Estimates for ideal, clean interfaces

TmTl(111) deposited on LuRh₂(111) was studied in ML-estimated r2SCAN+rVV10, where its work of separation equals 3.78 J m⁻².